These calculated values have been blurred a little, so none is exact

Crystal	Symmetry	System	Theory	Remark	Result
4H-SiC	-	complex of vanadium incorporated on the Si sublattice and a native C interstitial	approximate DFT-HSE06	-	(0/1-) acceptor level above the valence band 2.07 eV
zinc-blende InP	F-43m	vacancy of In next to a vacancy of P	approximate HSE06	v_In can rearrange into a lower defect	binding energy of the 0 complex 2.86 eV
cubic Y2O3	-	O vacancy as a nearest neighbour of Hf occupying one Y site	approximate HSE06	-	energy gain upon Hf_Y(-1) + v_O(-1) → Hf_Y–v_O(-2) 0.25 eV
α-Al2O3	-	single C atom replacing O and C at a site normally held by O side by side	approximate HSE06	C_O–C_O(-4) may not be converged; a level of C_O–C_O may be missing	complex binding energy with E_F at the conduction band's bottom -0.17 eV
crystalline InGaZnO4, with Ga and Zn ordered in rows	-	F on O's site next to interstitial H	approximate HSE06	-	binding energy of the neutral pair 0.04 eV
polar orthorhombic HfO2	-	N_O substitutional defect immediately neighbouring Si at a site normally held by Hf	approximate HSE06	N_O–Si_Hf(-6) may not be converged; some electrons of N_O–Si_Hf(-6) may be the host's own	binding energy of the -6 complex 0.51 eV
α-quartz SiO2	-	fluorine in place of one oxygen atom beside carbon substituting for silicon	approximate HSE06	-	binding energy (positive if they attract) (Fermi level at the valence band's top) 1.45 eV
zinc-blende GaAs	F-43m	Sn on the Ga sublattice paired with Sn substituting for Ga at nearest-neighbour distance	approximate HSE06	-	binding energy, neutral complex from neutral partners 0.05 eV
diamond cubic Si	Fd-3m	one N atom in an interstitial position with Te substituting for Si as its nearest neighbour	approximate HSE06	-	energy lowering upon pairing, Te_Si(+1) + N_i(0) → Te_Si–N_i(+1) 1.38 eV
wurtzite GaN	-	substitutional As on the N site immediately neighbouring the N interstitial	approximate HSE06	As_N–N_i(+3) has rearranged away from the named sites	binding energy associated with As_N(+1) + N_i(+2) → As_N–N_i(+3) 1.47 eV
bixbyite In2O3	-	nearest-neighbour configuration of Ti at a site normally held by In and the Si_In substitutional defect	approximate HSE06	-	energy released by the reaction Si_In(+1) + Ti_In(+1) → Si_In–Ti_In(+2) 0.1 eV
2H-WSe2	P63/mmc	Cl_Se substitutional defect immediately neighbouring the N_Se substitutional defect	approximate HSE06	-	binding energy (positive if they attract) (Cl_Se(+1) + N_Se(-1) → Cl_Se–N_Se(0)) 0.87 eV
Mo	Im-3m	Zn_Mo–V_Mo pair, bcc	approximate r2SCAN	-	migration barrier (in all three dimensions) 1.54 eV
β-Ga2O3	C2/m	complex of substitutional Ti on the Ga site and S on the O sublattice at nearest-neighbour separation	approximate HSE06	-	defect-pair binding energy for S_O(0) + Ti_Ga(+1) → S_O–Ti_Ga(+1) 0.03 eV
β-Si3N4	-	single B atom replacing Si immediately neighbouring C on the Si sublattice	approximate HSE06	-	binding energy in the neutral charge state 0.55 eV
monoclinic ZrO2	-	one N atom in place of a host O atom immediately neighbouring the H interstitial	approximate HSE06	-	binding energy (positive if they attract) (N_O(+1) + H_i(+1) → N_O–H_i(+2)) 0.85 eV